Estimated by a model fitted to DFT

Task: estimate the estimated r2SCAN+rVV10 result for Be(0001)/CuSbS2(001) (remark: this method failed a lab check: work of separation).
Answer: work of separation (WoS) 0.9 J/m2

Q: What does estimated r2SCAN+rVV10 give for NiAl(110)/TiO(201)?
A: The work of separation (WoS) is 2.3 J/m2.

Q: What does estimated r2SCAN+rVV10 give for W2C(010)/bcc W(110)?
A: The work of separation (WoS) is 5.8 J/m2.

Task: estimate the estimated r2SCAN+rVV10 result for Ru(10-10)/NaI(110) (remark: this method failed a lab check: work of separation).
Answer: work of separation (WoS) 1 J/m2

Task: estimate the estimated r2SCAN+rVV10 result for NaHoS2(10-11)/Bi2O2Te(112).
Answer: work of separation (WoS) 0.6 J/m2

Task: estimate the estimated r2SCAN+rVV10 result for HoTe(100)/RuP2(101) (remark: this method failed a lab check: work of separation).
Answer: work of separation (WoS) 1.9 J/m2

Task: estimate the estimated r2SCAN+rVV10 result for ZrS(001)/BiGaO3(100) (remark: this method failed a lab check: work of separation).
Answer: work of separation (WoS) 1.1 J/m2

Q: What does estimated r2SCAN+rVV10 give for Fm-3m Ag(110) on I-43d Cu15Si4(110)?
A: The work of separation (WoS) is 2.4 J/m2.